Estimates, from a fitted model

Columns: ML-estimated band gap [eV]; ML-estimated Debye temperature [K]; ML-estimated mean atomic volume [Å³]; ML-estimated highest Raman-active frequency [cm^-1]
ErV1.95Sc0.05BiO8, 2.64 353 13.63 902
Bi1.9Al0.1Se3, 0.60 167 28.1 229
MnAs0.04O0.96, 3.72 493 11.28 366
Lu0.7B0.3ScFe2O6 (P63cm, hexagonal), 2.00 523 11.11 856
Mo2 O11 Sm4, 2.57 393 13.57 825
Rb2SeI6, 1.27 109 41.1 187
Mg2InNbO6, 4.11 543 11.16 761
Cr1 Ir1 Sb1, 0.62 264 18.16 249
BiNb0.85Ta0.15O4, 3.07 326 13.59 909
Ni2 O4 Ti1, 2.76 581 10.27 739
As1 O4 V1, 1.83 436 12.05 954
SrCe(AsSe4)2, 1.42 183 27.4 287
AgCd2GaSe4, 1.44 190 26.2 241
Al1 As1 Ba2 Se5, 2.07 204 28.9 396
Cd2.7Be0.3As2, 0.38 196 23.8 393
Hf1 O4 Sn2, 2.41 258 16.74 689
O6 Sr1 Te1 Ti1, 3.33 417 13.71 743
Os1 Si2, 0.94 492 13.99 509
As1 Hf1 Na1 S4, 2.21 219 23.3 406
CaTi0.9Al0.1O3, 3.39 630 11.15 809
Si0.15Ge0.85Te, 0.69 208 27.4 234
Na2CdS2, 2.85 274 22.8 280
P2O, 2.47 314 19.51 814
Na0.45K0.55Ag2PS4, 2.88 227 22.1 544